CdMnAsO₆ in P312, no. 149, (0001) surface plane by an ML model of the study of adsorption in HSE06+D4 (starting from r²SCAN's structures) => energy of adsorption of NH₃ from the D4-corrected HSE06 hybrid functional -1.38 eV
ordered MgSe₀.₂S₀.₈ in R3̄m, no. 166 by ML-r²SCAN+rVV10 => conduction-band effective mass 0.40 m_e
amorphous Hf77Zr18Al5 oxynitride with 73% N by ML-r²SCAN+rVV10 (remark: a learned potential made the glass) => Young modulus 167 GPa
amorphous Sb48Te21Ga31 by ML-r²SCAN+rVV10 (remark: a learned potential made the glass) => formation energy E_f -0.04 eV per atom
ZrCuGeSi in P4/nmm, (112) surface by ML-r2SCAN => workfunction 4.39 eV
CuMnTiS4 in Imma by ML-r²SCAN, quasi-harmonic to first order => average linear CTE at 300 K (r2SCAN) 12.8 ppm/°C
TiTa₂B₆ in R3̄m, no. 166, (0001) surface plane by ML-r2SCAN => workfunction 5.82 eV
AlCl₂F in Immm, no. 71, substitutional O impurity at the Cl site (O_{Cl}) by ML-r²SCAN with HSE06 band edges (remark: further charges may be stable) => charge-state transition level (0/1+) referenced to the VBM 1.18 eV
amorphous tungsten scandium oxide (Sc/(W+Sc) = 0.35) by ML-r2SCAN (remark: a learned potential made the glass) => total dielectric constant (electronic + ionic) 11.8
cubic CdSe(110)/orthorhombic YScO₃(110) heterojunction by ML-r²SCAN+rVV10 with HSE06 band edges => VBO (film − the substrate) 1.42 eV
W11Ge4 in P-1, (100) surface by ML-r2SCAN => surface energy γ 2.10 J m⁻²
Sc₇MoB₂₄O₄₈ in P1, no. 1 by ML-r2SCAN => modulus of elasticity in shear 27.8 GPa
YAuF₆ in C2/c, no. 15 by ML-r²SCAN0 (remark: without LO-TO splitting) => top zone-centre optical mode 631 1/cm
Ti₄CoGa in P4/mcc, no. 124, (2 1 1) surface plane by ML-RPBE => RPBE adsorption energy of CO -2.69 eV
TlGaS₃ in P2₁/c, no. 14 by ML-r2SCAN => conduction-band effective mass 0.73 m_e
Ru₄Os₃O₁₄ in Cmmm, no. 65, (1 0 0) surface plane by ML-r2SCAN => r2SCAN-calculated adsorption energy E_ads for HCOO -1.39 eV